Output of a DFT surrogate for possibly hypothetical materials

At the ML-DFT (r2SCAN) level, a film of ScGa2 on InGaP2 (110) shows an interfacial energy per unit area (γ_int) of 0.32 J/m². According to ML-DFT (r2SCAN), a film of Ru on ZnO (10-10) has an interfacial energy per unit area (γ_int) of 2.71 J/m². According to ML-DFT (r2SCAN), PdSb on ZnO(10-10) has an interfacial energy per unit area (γ_int) of 1.18 J/m². According to ML-DFT (r2SCAN), TaPt2 on AlGaN2(000-1) has an interfacial energy per unit area (γ_int) of 2.15 J/m². According to ML-DFT (r2SCAN), a film of LaNi3 on SiGe (110) has an interfacial energy per unit area (γ_int) of -0.86 J/m². At the ML-DFT (r2SCAN) level, a film of VPd3 on AlSb (110) shows an interfacial energy per unit area (γ_int) of -0.45 J/m². According to ML-DFT (r2SCAN), a film of NbCo2 on InP (110) has an interfacial energy per unit area (γ_int) of 0.66 J/m². According to ML-DFT (r2SCAN), a film of Ti2Cu3 on Si (111), with Al segregated at the interface has an interfacial energy per unit area (γ_int) of -0.20 J/m². At the ML-DFT (r2SCAN) level, a film of NiP on AlGaN2 (0001) shows an interfacial energy per unit area (γ_int) of 1.41 J/m². At the ML-DFT (r2SCAN) level, a film of ZrGa2 on N-terminated diamond (110) shows an interfacial energy per unit area (γ_int) of 4.93 J/m². According to ML-DFT (r2SCAN), a film of AuSn on Cd2SeTe (110) has an interfacial energy per unit area (γ_int) of 0.51 J/m². At the ML-DFT (r2SCAN) level, a film of LaRh3 on 4H-SiC (000-1) shows an interfacial energy per unit area (γ_int) of 0.47 J/m². According to ML-DFT (r2SCAN), a film of TiRh3 on SiGe (110) has an interfacial energy per unit area (γ_int) of -0.70 J/m². At the ML-DFT (r2SCAN) level, a film of CaSi2 on BeTe (110) shows an interfacial energy per unit area (γ_int) of -0.69 J/m². At the ML-DFT (r2SCAN) level, a film of Hf3Si2 on InAs (110) shows an interfacial energy per unit area (γ_int) of 0.60 J/m². At the ML-DFT (r2SCAN) level, a film of Au2Bi on Ge (110) shows an interfacial energy per unit area (γ_int) of 0.45 J/m². According to ML-DFT (r2SCAN), a film of Rh2Sn on AlGaN2 (10-10) has an interfacial energy per unit area (γ_int) of 1.90 J/m². At the ML-DFT (r2SCAN) level, ScCo on Si(001), with segregated Ag shows an interfacial energy per unit area (γ_int) of 0.13 J/m². At the ML-DFT (r2SCAN) level, a film of HfSi on AlGaN2 (0001) shows an interfacial energy per unit area (γ_int) of 0.65 J/m². According to ML-DFT (r2SCAN), Ti3Ir on Si(111), with segregated Cl has an interfacial energy per unit area (γ_int) of -0.35 J/m². At the ML-DFT (r2SCAN) level, a film of PtSn on CdZnTe2 (001) shows an interfacial energy per unit area (γ_int) of 0.82 J/m². At the ML-DFT (r2SCAN) level, a film of α-FeSi2 on ZnTe (001) shows an interfacial energy per unit area (γ_int) of 1.83 J/m². According to ML-DFT (r2SCAN), a film of Ir2Si on AlGaSb2 (001) has an interfacial energy per unit area (γ_int) of 0.49 J/m². At the ML-DFT (r2SCAN) level, a film of La5Si3 on ZnTe (001) shows an interfacial energy per unit area (γ_int) of -1.34 J/m². According to ML-DFT (r2SCAN), CaAg on AlN(0001) has an interfacial energy per unit area (γ_int) of 1.45 J/m². At the ML-DFT (r2SCAN) level, a film of PdSb2 on CdSe (0001) shows an interfacial energy per unit area (γ_int) of 0.72 J/m². At the ML-DFT (r2SCAN) level, a film of HfRh on GaAs (001) shows an interfacial energy per unit area (γ_int) of 0.53 J/m². According to ML-DFT (r2SCAN), ZrRh3 on AlSb(001) has an interfacial energy per unit area (γ_int) of 0.01 J/m². At the ML-DFT (r2SCAN) level, a film of OsB2 on AlGaAs2 (001) shows an interfacial energy per unit area (γ_int) of 1.76 J/m². According to ML-DFT (r2SCAN), a film of ScPt on CdSe (000-1) has an interfacial energy per unit area (γ_int) of -0.36 J/m². According to ML-DFT (r2SCAN), a film of Fe3Pt on diamond (111) has an interfacial energy per unit area (γ_int) of 4.15 J/m². At the ML-DFT (r2SCAN) level, LaSi on c-BN(001) shows an interfacial energy per unit area (γ_int) of 3.00 J/m².